Estimates, from a fitted model

For each compound: ML-estimated E_g [electron volts]; ML-estimated CTE [10⁻⁶/K]; ML-estimated volume per atom [Å³/atom]; ML-estimated highest optical phonon frequency [cm-1]; ML-estimated Knoop hardness [GPa]
BaPr2S4 | 2.7 13.1 25.9 315 2.84
HfS1.85Se0.15 [P-3m1, no. 164] | 1.7 11.9 22.6 335 2.79
ZnFe2Te4 | 0.25 13.7 25.1 226 1.72
Sr0.3Ca0.7Ti2SeO8 | 3.3 8.9 12.65 930 6.4
AlCoLa2O6 | 2.2 9.7 11.06 736 12.6
Na2PbO3 | 2.6 20.3 12.94 489 2.49
Cu2Zn0.2Cd0.8SnS4 | 1.4 8.9 21.0 354 2.66
ZnW0.46Mo0.54O4 | 3.5 8.4 12.74 943 5.3
La2LiNbO6 | 4.0 13.3 12.82 749 6.3
SiSb0.26N0.74 | 1.8 7.5 15.71 907 9.1
Cs2Sn0.71In0.29I5.89 | 1.3 37.0 45.2 179 0.65
Sr3Ga2As4 | 1.1 13.4 26.7 253 3.98
Yb4Se3O4 | 1.6 13.9 17.14 450 4.26
Al0.05Cd0.95Sb0.04Te0.96 | 1.5 5.8 33.2 227 0.95
SmAg3SnSe3S | 1.1 15.4 23.9 262 1.37
CdAg2Se2 | 1.0 18.0 22.3 186 0.59
Sr0.25Ba0.75Te | 3.2 15.0 40.8 122 1.28
Rb2AgBiCl6 | 2.7 24.1 30.5 276 0.77
Rb2Si3O7 | 7.0 15.2 15.31 1128 5.6
AgLiTe | 1.3 22.2 22.8 239 0.82
SrIn8O8 | 1.9 11.1 16.80 545 5.7
SrLuHfGa3S9 | 2.6 9.1 22.7 419 3.77
Y3.2La0.8GaSbS9 | 2.1 11.8 22.4 390 3.35
Na2CdSn2S6 | 2.6 15.0 25.9 380 1.40
Se0.7O0.3 | 2.3 28.6 23.1 580 1.28
SmTmO3 | 5.4 8.9 14.10 625 7.3
Cr4Sn3O12 | 2.6 6.2 10.67 764 14.6
K4Mg(SiSe3)2 [C2] | 3.0 25.8 28.5 468 1.66
CsTmHgTe3 | 1.7 21.8 36.3 174 1.11
Mn0.94Co0.06MoO4 | 2.8 7.6 14.29 919 4.96
SrSc2Se4 | 1.8 13.6 24.4 273 2.90
Mg3B2N4 | 4.3 7.1 11.94 1852 7.4